Predictions of a model fitted to DFT (not simulated directly)

| Compound | Symmetry | System | Functional | Remark | Result |
|---|---|---|---|---|---|
| MoNi2Sc4Zr2 (100) | #47 | - | ML-r²SCAN+rVV10 | - | γ_surf 1.64 J/m2 |
| BrFTe (201) | #129 | - | ML-DFT (r2SCAN) | - | ionization potential (IP) 6.22 eV |
| Ca15LaHf15AsO48 | P1 | - | ML-DFT (r2SCAN) | - | optical permittivity ε_opt 4.13 |
| FePt (100) on a trigonal La2O3 (01-11) substrate, fit 3 | - | - | ML-r²SCAN+rVV10 | this method failed a lab check | work per unit area to separate the interface into two free surfaces 1.61 J/m2 |
| IrSn2 on AlGaN2(0001) | - | - | ML-r²SCAN with HSE06 band edges | this method failed a lab check | barrier height ΦBn 1.57 eV |
| a-Sc0.72Mg0.28 | - | - | ML-DFT (r2SCAN) | a learned potential made the glass | mass density 2.80 g/cc |
| WSe2 (0001) on a Zr2Se (010) substrate | - | - | ML-r²SCAN+rVV10 | this method failed a lab check | work per unit area to separate the interface into two free surfaces 1.06 J/m2 |
| Ge2Mg3 | #127 | - | ML-DFT (r2SCAN) | - | estimated band gap Eg 0.00 eV |
| P2Ti | #62 | - | ML-DFT (r2SCAN) | - | average linear thermal expansion coefficient at 300 K 9.9 ppm/°C |
| KTa0.5Sb0.5O3/Y0.5Bi0.5ScO3 on KTa0.75Nb0.25O3(001) | - | - | an ML model of a dielectric-dependent hybrid+SOC | this method failed a lab check | valence band offset ΔEv (positive if lower in Y0.5Bi0.5ScO3) -1.30 eV |
| GaSiTh | #187 | - | ML-DFT (r2SCAN) | - | plasma energy 2.88 eV |
| monolayer arsenene on CuZn(110) | - | - | ML-r²SCAN+rVV10 with HSE06 band edges | this method failed a lab check | barrier height ΦBn 0.59 eV |
| Sn0.125Ge0.875/Cd0.4375Zn0.5625S heterojunction grown on Ge(001) | - | - | ML-HSE06+SOC | this method failed a lab check | conduction band offset ΔEc (positive if lower in Ge0.875Sn0.125) -0.07 eV |
| Sr (111) on top of Ta-terminated Ta2N (10−11) | - | - | ML-r²SCAN+rVV10 | this method failed a lab check | reversible work per unit area to separate the interface into two free surfaces 2.23 J/m2 |
| double perovskite DyNbO6Sr2 | - | Pu incorporated on the Dy sublattice | ML-hybrid DFT (HSE06) | further charges may be stable; 4f levels left out | (1+/0) CTL above the VBM 2.27 eV |
| a-ZrO2 with a Mo3Re overlayer | - | - | ML-DFT (r2SCAN) | a learned potential made the glass; this method failed a lab check | effective work function (EWF) 4.03 eV |